Rough figures, taken from calculations and perturbed at random

wurtzite GaN, F on the N sublattice immediately neighbouring Si substituting for Ga / approximate HSE06 / binding energy associated with F_N(+2) + Si_Ga(+1) → F_N–Si_Ga(+3): -1.02 eV